Machine-learning estimates, not calculations

{"formula": "VTc(110)/ZrW₂(110)", "xc": "surrogate r2SCAN+rVV10", "ideal work of separation [J/m^2]": 5.23}
{"formula": "TmNiSb(100)/SrBi₂O₄(100)", "xc": "surrogate r2SCAN+rVV10", "ideal work of separation [J/m^2]": 1}
{"formula": "Pm-3m ZrRu(111) on F-43m BN(111)B", "xc": "surrogate r2SCAN+rVV10", "remark": "this method failed a lab check: work of separation", "ideal work of separation [J/m^2]": 4.35}
{"formula": "Cmcm VB(001) on P4mm BaTiO3(210)", "xc": "surrogate r2SCAN+rVV10", "remark": "this method failed a lab check: work of separation", "ideal work of separation [J/m^2]": 2.28}
{"formula": "AgScSe₂(101̄0)/praseodymium oxytelluride (101)", "xc": "surrogate r2SCAN+rVV10", "ideal work of separation [J/m^2]": 0.88}
{"formula": "I4/mmm WSi2(001) on Pmn21 Te2SO7(010)", "xc": "surrogate r2SCAN+rVV10", "remark": "this method failed a lab check: work of separation", "ideal work of separation [J/m^2]": 0.81}
{"formula": "ytterbium(100)/osmium(101̄0)", "xc": "surrogate r2SCAN+rVV10", "ideal work of separation [J/m^2]": 3.35}
{"formula": "barium hexafluorotitanate (011̄2)/magnesium orthogermanate (110)", "xc": "surrogate r2SCAN+rVV10", "ideal work of separation [J/m^2]": 1.17}
{"formula": "Pm-3m TmAu(111) on R3m MoS2(0001)", "xc": "surrogate r2SCAN+rVV10", "remark": "this method failed a lab check: work of separation", "ideal work of separation [J/m^2]": 1.52}
{"formula": "platinum manganese (110)/magnesium fluoride (110)", "xc": "surrogate r2SCAN+rVV10", "remark": "this method failed a lab check: work of separation", "ideal work of separation [J/m^2]": 0.71}
{"formula": "niobium diboride (112̄0)/PdGa(100)", "xc": "surrogate r2SCAN+rVV10", "ideal work of separation [J/m^2]": 2.7}
{"formula": "Fm-3m Rh(100) on Fd-3m ZnAl2O4(100)", "xc": "surrogate r2SCAN+rVV10", "remark": "this method failed a lab check: work of separation", "ideal work of separation [J/m^2]": 1.83}